- (Sc,Nb)O$_{x}$-inserted amorphous SiO$_{2}$/HfO$_{2}$ (inserted cations: 50% Sc, 50% Nb): ML-r²SCAN (remark: a learned potential made the glass; this method failed a lab check; the HfO2 is largely crystalline) gate threshold voltage shift -0.106 V
- body-centered cubic P, dilute limit of Ta doping: ML-r²SCAN solution energy relative to the elemental solute -0.49 eV
- cubic RhBaF$_{4}$ (I2$_{1}$3): ML-HSE predicted electronic band gap 2.41 eV
- trigonal NaSbFeO$_{6}$ (P312): ML-r²SCAN ħω_p 1.03 eV